Calculated results with some random noise added

crystal & space group & system & functional & remark & result \\
\hline
Cu2O & Pn-3m & interstitial Mn diffusion, cuprite, charge +1, unpaired electrons: 4 & approximate r2SCAN & In r2SCAN a form with the displaced host atom further from the guest, or the host further rearranged, lies up to 0.3 eV below the lowest compact form & rate-limiting migration barrier (in all three dimensions) 0.52 eV \\
ZrSiO4 & - & Sb_int with charge +3, zircon-type & approximate r2SCAN & - & hopping barrier for long-range diffusion (along [0 0 1]) 1.7 eV \\
ZnTe & - & Cl_Te bound to a nearest-neighbour Te vacancy in charge state +1, zinc-blende & approximate r2SCAN & - & migration enthalpy (in all three dimensions) 2.13 eV \\
SiC & F-43m & vacancy-assisted O on Si sites (with V_Si) [-2], 3C, unpaired electrons: 2 & approximate r2SCAN & If the spin changes on the way, to 0 unpaired electrons, the barrier in r2SCAN could be as low as 6.79 eV; If the spin changes on the way, to 0 unpaired electrons, the barrier in HSE06 could be as low as 6.85 eV; In r2SCAN, in the smaller cell, this record's own spin lies at only 7.41 eV at the highest saddle of the path with 0 unpaired electrons & long-range migration barrier (in all three dimensions) 8.24 eV \\
rock-salt MgO & - & +5 state of Sb on interstitial sites & approximate HSE06 & 1 of the search's elastic bands or relaxations gave no result, which could hide a lower path; In r2SCAN another form that isn't compact lies up to 0.5 eV below the one that the barrier counts from & migration barrier (in all three dimensions) 3.99 eV \\
GaN & P63mc & substitutional Zr on the Ga sublattice diffusing with a Ga vacancy in the -2 charge state, wurtzite & approximate r2SCAN & - & hopping barrier for long-range diffusion (in all three dimensions) 3.03 eV \\
zinc-blende GaAs & - & +3 state of La atom at an interstitial site & approximate r2SCAN & - & long-range migration barrier (in all three dimensions) 1.68 eV \\
GeO2 & - & interstitial Al atom, q = +3, rutile & approximate HSE06 & - & diffusion barrier (along [0 0 1]) 0.8 eV \\
SiGe & - & He interstitial in charge state 0, ordered zinc-blende & approximate HSE06 & - & activation energy for migration (in all three dimensions) 1.22 eV \\
zinc-blende ZnSe & - & interstitially diffusing Ti in the +1 charge state, unpaired electrons: 3 & approximate HSE06 & The search reached its limit of time before it had tried every likely hop, so a lower path is likelier than usual; If the spin changes on the way, to 1 unpaired electrons, the barrier in r2SCAN could be as low as 1.28 eV & hopping barrier for long-range diffusion (in all three dimensions) 1.3 eV \\
Si & - & Sn_int [+2], diamond-cubic & approximate r2SCAN & - & migration barrier (in all three dimensions) 1.87 eV \\
ZnS & - & Ti on interstitial sites in charge state +1, zinc-blende, unpaired electrons: 3 & approximate HSE06 & If the spin changes on the way, to 1 unpaired electrons, the barrier in r2SCAN could be as low as 1.22 eV; If the spin changes on the way, to 1 unpaired electrons, the barrier in HSE06 could be as low as 1.34 eV & migration barrier (in all three dimensions) 1.43 eV \\
WC-type TaN & - & interstitial B & approximate r2SCAN & - & migration barrier (within the (0 0 1) plane) 0.43 eV \\
La2O3 & P-3m1 & vacancy-mediated Sn diffusion, hexagonal, on La's site, paired with a vacancy of La, charge -2 & approximate HSE06 & - & hopping barrier for long-range diffusion (within the (0 0 1) plane) 1.3 eV \\
C & Fd-3m & vacancy-mediated boron diffusion, diamond-cubic, on C's site, paired with a vacancy of C, charge -2, unpaired electrons: 1 & approximate HSE06 & - & migration enthalpy (in all three dimensions) 3.6 eV \\
InGaAs2 & - & interstitial O atoms carrying total charge 0, ordered zinc-blende & approximate r2SCAN & - & long-range migration barrier (within the (0 0 1) plane) 1.31 eV \\
Ga2O3 & - & mobile interstitial Sn with charge +2, β-phase & approximate HSE06 & - & rate-limiting migration barrier (along [0 1 0]) 1.04 eV \\
WS2 & P63/mmc & K migration by the interstitial mechanism, bulk 2H, charge +1 & approximate r2SCAN & r2SCAN's barrier changed by -0.36 eV from the smaller supercell to the larger, so it may not be converged in the cell's size & migration barrier (within the (0 0 1) plane) 1.46 eV \\
InP & - & interstitial Co atom in charge state +1, zinc-blende, unpaired electrons: 2 & approximate r2SCAN & The search reached its limit of time before it had tried every likely hop, so a lower path is likelier than usual & rate-limiting migration barrier (in all three dimensions) 0.97 eV \\
BAs & - & Be in interstitial configuration, q = +2, zinc-blende & approximate HSE06 & - & kinetic barrier to long-range diffusion (in all three dimensions) 1.42 eV \\
BN & - & diffusing Si interstitials in charge state 0, hexagonal, unpaired electrons: 2 & approximate r2SCAN & - & migration barrier (within the (0 0 1) plane) 0.42 eV \\
InGaZnO4 & P2/m & Br(i) carrying total charge +1, ordered crystalline & approximate r2SCAN & - & migration barrier (along [0 1 0]) 1.21 eV \\
CdTe & - & Be_Cd–V_Cd pair, q = -2, zinc-blende & approximate r2SCAN & The lowest form's or the saddle's largest moves, in the smaller cell and then in HSE06, add up to over 0.8 Å, so HSE06's value is less sure & migration barrier (in all three dimensions) 1.41 eV \\
TiO2 & P42/mnm & interstitial Au diffusion, rutile, charge +1 & approximate r2SCAN & - & migration barrier (along [0 0 1]) 0.91 eV \\
CaF2 & Fm-3m & mobile interstitial Sb in charge state -1, fluorite-type & approximate HSE06 & The lowest form's or the saddle's largest moves, in the smaller cell and then in HSE06, add up to over 0.8 Å, so HSE06's value is less sure & rate-limiting migration barrier (in all three dimensions) 0.13 eV \\
NiSi & Pnma & diffusing He interstitials, orthorhombic & approximate r2SCAN & - & long-range migration barrier (along [0 1 0]) 0.67 eV \\
HfO2 & Pca21 & F hopping via vacancies, polar orthorhombic, on O's site, paired with a vacancy of O, charge +1 & approximate r2SCAN & At the highest saddle the closed shell isn't the lowest electronic state; If the spin changes on the way, to 2 unpaired electrons, the barrier in r2SCAN could be as low as 2.42 eV; If the spin changes on the way, to 2 unpaired electrons, the barrier in HSE06 could be as low as 2.57 eV; In r2SCAN, in the smaller cell, this record's own spin lies at only 1.73 eV at the highest saddle of the path with 2 unpaired electrons & long-range migration barrier (along [0 0 1]) 3.21 eV \\
BeO & - & interstitial Cu atoms in the 0 charge state, wurtzite, unpaired electrons: 1 & approximate r2SCAN & - & energy barrier for diffusion (excluding formation) (within the (0 0 1) plane) 0.12 eV \\
germanium & - & Fe atom at an interstitial site carrying total charge 0, unpaired electrons: 2 & approximate r2SCAN & The search reached its limit of time before it had tried every likely hop, so a lower path is likelier than usual; By the program's test, r2SCAN's top is a crossing of two electronic states, and not a smooth saddle & migration barrier (in all three dimensions) 0.48 eV \\
YF3 & Pnma & diffusing Ta interstitials carrying total charge +2, orthorhombic, unpaired electrons: 1 & approximate r2SCAN & - & migration barrier (along [0 1 0]) 1.32 eV \\
YOF & R-3m & Pd_int [+2], rhombohedral & approximate r2SCAN & In r2SCAN the search met a form with two or more host atoms on other elements' sites, 2.6 eV under the path's top; The r2SCAN search in 96 sites also met a path whose top is at only about 2.2 eV & energy barrier for diffusion (excluding formation) (within the (0 0 1) plane) 2.42 eV \\
Y3Al5O12 & - & +2 state of Mo in interstitial configuration, garnet, unpaired electrons: 2 & approximate r2SCAN & - & rate-limiting migration barrier (in all three dimensions) 1.19 eV \\